Within ML-r2SCAN+rVV10, the calcium cadmium telluride Ca$_{2}$CdTe$_{3}$ [#62] (temperature: 300) is found to have a mean κ$_{lat}$ at 300 K with no phonon–isotope scattering (r2SCAN phonon BTE) of 0.75 W m-1 K-1.
monolayer SnS2 on Ru(11-20) was studied in ML-r2SCAN+rVV10, where its unrelaxed work of adhesion equals 7.41 J m-2.